Estimated by a model fitted to DFT

P6/mmm YbSi2(11-21) on P-3m1 SrMg2N2(10-11) by ML-predicted r²SCAN+rVV10 (remark: this method failed a lab check: work of separation) => separation work 0.99 J/m2